Crystal; Theory; Remark; Electron barrier from the first layer into the second [eV]
InxGa1−xAs (x = 0.4375)–Al0.4375Ga0.5625As0.75Sb0.25 heterointerface on a (001) Al0.875Ga0.125As substrate; ML-HSE06 + spin-orbit coupling; this method failed a lab check; 0.7
Al0.75Ga0.25As0.625Sb0.375/InSb on GaAs(001); ML-HSE06 + spin-orbit coupling; this method failed a lab check; -0.5
InN1−xPx (x = 0.5)–In0.125Al0.5Ga0.375As0.25Sb0.75 heterointerface on a (001) InP substrate; ML-HSE06 + spin-orbit coupling; this method failed a lab check; 1.0
GaAs–GaAs1−xPx (x = 0.625) heterointerface on a (110) Si0.125Ge0.875 substrate; ML-HSE06 + spin-orbit coupling; this method failed a lab check; 0.2
In0.1875Ga0.8125As0.25Sb0.75–InAs heterointerface on a (001) InAs substrate; ML-HSE06 + spin-orbit coupling; this method failed a lab check; -0.6
AlxGa1−xAs (x = 0.4375)–GaAs1−xSbx (x = 0.1875) heterointerface on a (001) GaAs substrate; ML-HSE06 + spin-orbit coupling; this method failed a lab check; -0.4
GaSb/InAs0.5P0.5 on ZnTe(001); ML-HSE06 + spin-orbit coupling; this method failed a lab check; -0.7
In0.625Al0.0625Ga0.3125As–Al0.3125Ga0.6875As0.4375P0.5625 heterointerface on a (110) Ge substrate; ML-HSE06 + spin-orbit coupling; this method failed a lab check; 0.6